# A fitted model's guesses for real and hypothetical materials (not first-principles results)

non-crystalline Y0.94Mg0.04B0.02O0.28N0.8 by ML-r2SCAN+rVV10 (remark: a learned potential made the glass) → Young's modulus 100 GPa
non-crystalline Y2O3–ZrO2 (37.9 mol% Y2O3, 62.1 mol% ZrO2) by ML-r2SCAN+rVV10 (remark: a learned potential made the glass) → Young's modulus 126 GPa